{"formula": "Ga2Sn2Pt3", "sg": "C2/m, no. 12", "xc": "ML-r2SCAN", "phonon-limited resistivity at 300 K [μΩ cm]": 17.4}
{"formula": "Nb2ZnN(10-12) surface", "sg": "P6_3/mmc, no. 194", "xc": "ML-PBEsol", "work function [eV]": 3.84}
{"formula": "HgBiSeSF", "sg": "Cm, no. 8", "xc": "ML-HSE06+D3", "predicted band gap [eV]": 1.88}
{"formula": "ZnIn4Sb4Te(322) surface", "sg": "P1, no. 1", "xc": "ML-r2SCAN+rVV10", "surface energy [J/m²]": 0.52}
{"formula": "wurtz-stannite Ag2CdSnS4", "xc": "ML-r2SCAN", "static dielectric constant": 9.6}
{"formula": "CsRb2VCu6Mo2Se12", "sg": "Ama2, no. 40", "xc": "ML-r2SCAN", "electronic permittivity": 6.17}
{"formula": "Si9As9P3Ir2Ru3", "sg": "P1, no. 1", "xc": "ML-r2SCAN", "formation energy [eV per atom]": -0.43}
{"formula": "Zn2PdF6(2-1-12) surface", "sg": "P-31m, no. 162", "xc": "ML-r2SCAN", "surface energy [J/m²]": 0.65}
{"formula": "K4HfS4", "sg": "P-1, no. 2", "xc": "ML-G0W0 with spin-orbit coupling", "predicted band gap [eV]": 5.02}
{"formula": "Tl2ZnI2Cl2", "sg": "I4/mmm, no. 139", "xc": "ML-r2SCAN+rVV10", "predicted band gap [eV]": 2.45}
{"formula": "K3OI", "sg": "Pm-3m", "case": "Cl on O's site", "xc": "ML-DD-RSH-CAM", "remark": "further charges may be stable", "transition level above valence band (+1/0) [eV]": 3.67}
{"formula": "TiAl(101) on Ta-ended TaB2(0001) (aluminium diboride structure)", "xc": "ML-r2SCAN+rVV10", "remark": "this method failed a lab check", "work of separation [J/m²]": 4.64}